{"compound": "Pm-3m BaZrO3(110) on R-3m BaGeF6(01-12)", "method": "ML-r²SCAN+rVV10 with HSE06 band edges", "valence band offset (BaZrO3 relative to BaGeF6) [eV]": 3.6}
{"compound": "hexagonal MoS2(0001)/cubic Ag2O(100) heterointerface", "method": "ML-r²SCAN+rVV10 with HSE06 band edges", "valence band offset (MoS2 relative to Ag2O) [eV]": -0.2}
{"compound": "cubic SrSe(100)/rhombohedral InF3(01-12) heterointerface", "method": "ML-r²SCAN+rVV10 with HSE06 band edges", "valence band offset (SrSe relative to InF3) [eV]": 5.1}
{"compound": "orthorhombic Sc2Te3(001)/tetragonal MgF2(100) heterointerface", "method": "ML-r²SCAN+rVV10 with HSE06 band edges", "valence band offset (Sc2Te3 relative to MgF2) [eV]": 6.9}